F1 La2 N1 Te1 (C2/m, no. 12), T/K = 300 by ML-r2SCAN meta-GGA -> phonon thermal diffusivity 2.00 mm²/s
lithium magnesium phosphate (Cmcm, no. 63), T/K = 300 by ML-r2SCAN+U -> phonon thermal diffusivity 3.59 mm²/s
BaAgScSe3 (P21/m), at 300 K by ML-r2SCAN meta-GGA -> phonon thermal diffusivity 0.90 mm²/s
gallium orthophosphate (C2/m, no. 12), T/K = 300 by ML-r2SCAN meta-GGA -> phonon thermal diffusivity 3.20 mm²/s
Lu1 O12 Sc7 (I2<sub>1</sub>2<sub>1</sub>2<sub>1</sub>, no. 24), T/K = 300 by ML-r2SCAN meta-GGA -> phonon thermal diffusivity 3.76 mm²/s
Cd1 Ge1 Se2 (Pm, no. 6), T/K = 300 by ML-r2SCAN+rVV10 -> phonon thermal diffusivity 1.43 mm²/s
CaV3Zn3Ni4O14 (R3m), at 300 K by ML-r2SCAN+U -> phonon thermal diffusivity 2.06 mm²/s
Li2 Na1 O6 Rh3 (C2/m, no. 12), T/K = 300 by ML-r2SCAN meta-GGA -> phonon thermal diffusivity 2.54 mm²/s
K4 O4 Rh1 (P4<sub>2</sub>/nmc, no. 137), T/K = 300 by ML-r2SCAN+U -> phonon thermal diffusivity 0.77 mm²/s
Cd1 Cs2 S4 Zn2 (Fm-3m, no. 225), T/K = 300 by ML-r2SCAN meta-GGA -> phonon thermal diffusivity 0.67 mm²/s
Ag14 Ba7 Ge7 S31 Tm2 (Pmn2<sub>1</sub>, no. 31), T/K = 300 by ML-r2SCAN meta-GGA -> phonon thermal diffusivity 0.311 mm²/s
Cl2 F1 Fe1 O5 Sr3 (I4/mmm, no. 139), T/K = 300 by ML-r2SCAN+U+rVV10 -> phonon thermal diffusivity 1.12 mm²/s
barium metavanadate (P2<sub>1</sub>2<sub>1</sub>2<sub>1</sub>, no. 19), T/K = 300 by ML-r2SCAN meta-GGA -> phonon thermal diffusivity 0.74 mm²/s
Ag1 Ga1 S3 Zn1 (Cm, no. 8), T/K = 300 by ML-r2SCAN+rVV10 -> phonon thermal diffusivity 1.62 mm²/s
BaCa2(CO3)2F2 (Cmcm), at 300 K by ML-r2SCAN meta-GGA -> phonon thermal diffusivity 0.94 mm²/s
Al1 Be1 C2 Sc1 (P3m1, no. 156), T/K = 300 by ML-r2SCAN meta-GGA -> phonon thermal diffusivity 10.7 mm²/s